| formula | space group | system | theory | remark | result |
|---|---|---|---|---|---|
| amorphous hafnium tantalum lanthanum oxide (Hf$_{0.85}$Ta$_{0.12}$La$_{0.03}$O$_{2.045}$) | - | - | ML-r2SCAN with HSE06's shift | a learned potential made the glass; this method failed a lab check | predicted optical band gap (Tauc) 5.1 eV |
| CuSr$_{2}$F$_{6}$ | P2$_{1}$/c, No. 14 | - | ML-r2SCAN meta-GGA | - | elastic shear modulus 21 GPa |
| rock-salt lutetium nitride (100)/zinc-blende beryllium telluride (100) heterojunction | - | - | ML-r2SCAN+rVV10 with HSE06 band edges | - | valence band discontinuity ΔE$_{v}$ (positive if higher in LuN) -0.7 eV |
| amorphous Al63Si37 oxynitride with 39% N | - | - | ML-r2SCAN meta-GGA | a learned potential made the glass | predicted band gap (tail states included) 3.3 eV |
| amorphous Co-Hf-Mo (29 at.% Hf and 9 at.% Mo, balance Co) | - | - | ML-r2SCAN meta-GGA | a learned potential made the glass; the modulus is about 15% above a fully relaxed glass's | elastic modulus (E) 133 GPa |
| NaYP2S6 | #2 | - | ML-HSE06 hybrid DFT | - | predicted energy band gap 3.5 eV |
| ZnIn2P2Te | Pmn21 | temperature: 300 | ML-r2SCAN+rVV10 | - | direction-averaged phonon thermal conductivity of the isotopically pure crystal at 300 K from the Boltzmann transport equation with r2SCAN 14 W/(m·K) |
| Sc$_{3}$Ru$_{3}$CP$_{2}$ | P$\bar{6}$2m, No. 189 | - | ML-r2SCAN meta-GGA | - | incompressibility 198 GPa |
| Zn$_{2}$AsN$_{3}$ | Imm2, No. 44 | - | ML-r2SCAN meta-GGA | without LO-TO splitting | maximum zone-center phonon frequency (no LO-TO splitting) 784 cm^-1 |
| vanadium monoboride in contact with Cd$_{2}$SeTe(001) | - | - | ML-r2SCAN meta-GGA | - | interface energy 2.1 J/m^2 |
| CdGeSe$_{3}$ | C222$_{1}$, No. 20 | - | ML-HSE06 hybrid DFT | - | predicted energy band gap 2.1 eV |
| CdZnSe2 | R3m | (11-20) surface | an ML model of the study of adsorption in HSE06+D4 (starting from r2SCAN+rVV10's structures) | - | adsorption energy ΔE_S calculated with HSE06+D4 0.7 eV |
| Cs$_{3}$Ag$_{2}$ | C2/m, No. 12 | paired Ag-on-Cs and Cs-on-Ag antisites, charge: 0 | ML-r2SCAN meta-GGA | - | antisite pair formation energy (nearby sites) 1.5 eV |
| Ag$_{2}$Zn(CO$_{3}$)$_{2}$ | C2/m, No. 12 | - | ML-r2SCAN meta-GGA | - | predicted energy band gap 1.7 eV |
| trigonal silica(10$\bar{1}$0)/cubic barium stannate (110) heterojunction, fit 2 | - | - | ML-r2SCAN+rVV10 with HSE06 band edges | - | valence band discontinuity ΔE$_{v}$ (positive if higher in SiO$_{2}$) -1.3 eV |
| FrNdTe2 | R-3m | - | ML-r2SCAN and r2SCAN+rVV10 | - | static ε$_{r}$ 13 |
| In$_{2}$CdGeTi$_{3}$Se | Cm, No. 8 | - | ML-HSE06 hybrid DFT | - | predicted energy band gap 0.0 eV |
| Nb$_{3}$InB | Pm$\bar{3}$m, No. 221 | - | ML-r2SCAN meta-GGA | - | elastic shear modulus 86 GPa |
| interface of indium nitride with In$_{0.25}$Al$_{0.125}$Ga$_{0.625}$N, pseudomorphic on ZnO(10$\bar{1}$0) | - | - | ML-HSE06 with spin–orbit coupling | this method failed a lab check | conduction band discontinuity ΔE$_{c}$ (positive if higher in In$_{0.25}$Al$_{0.125}$Ga$_{0.625}$N) 0.8 eV |
| Hf2BSe | R-3m | - | ML-r2SCAN meta-GGA | - | predicted energy band gap 0.0 eV |
| amorphous zinc strontium silicon oxide (Sr/(Zn+Sr+Si) = 0.2, Si/(Zn+Sr+Si) = 0.14) | - | - | ML-r2SCAN+rVV10 | a learned potential made the glass | elastic modulus (E) 74 GPa |
| LaNi$_{3}$ in contact with AlGaSb$_{2}$(001) | - | - | ML-r2SCAN with HSE06 band edges | this method failed a lab check | E$_{c}$ − E$_{F}$ at the interface 0.1 eV |
| BaCuScS$_{3}$ | Cmcm, No. 63 | Ba-site K (K$_\text{Ba}$) | ML-HSE06 hybrid DFT | further charges may be stable | acceptor ionization energy (0/-) 0.0 eV |
| Mg4ZnSi4 | P21/c | (102) surface | ML-r2SCAN meta-GGA | - | γ$_{surf}$ 0.8 J/m^2 |
| P4/mmm MnIr(110) on I4/mmm VNi3(001) | - | - | ML-r2SCAN+rVV10 | this method failed a lab check | interfacial work of separation 5.4 J/m^2 |
| (102)-oriented Y$_{2}$GaSn surface | Amm2, No. 38 | - | ML-r2SCAN meta-GGA | - | work function 3.8 eV |
| Na$_{2}$Mn$_{2}$SnSe$_{3}$S$_{3}$ | C2/m, No. 12 | - | ML-r2SCAN+rVV10 | - | formation energy -0.9 eV atom⁻¹ |
| rhombohedral SrZrN$_{2}$(10$\bar{1}$4)/tetragonal germanium dioxide (110) heterojunction | - | - | ML-r2SCAN+rVV10 with HSE06 band edges | - | valence band discontinuity ΔE$_{v}$ (positive if higher in SrZrN$_{2}$) 3.3 eV |
| CaY$_{3}$Bi$_{4}$Rh$_{4}$ | Cmm2, No. 35 | - | ML-r2SCAN meta-GGA | - | formation energy -0.8 eV atom⁻¹ |
| (20$\bar{1}$)-oriented Sr$_{23}$BeHf$_{4}$O$_{32}$ surface | Cm, No. 8 | - | ML-r2SCAN+rVV10 | - | ionization energy 4.2 eV |
| (10$\bar{1}$1)-oriented CsCeTe$_{2}$ surface | R$\bar{3}$m, No. 166 | from the bulk band edges | ML-r2SCAN+rVV10 | - | ionization energy 3.4 eV |
| SrAu$_{2}$Al$_{3}$ | Cmcm, No. 63 | - | ML-r2SCAN meta-GGA | - | incompressibility 83 GPa |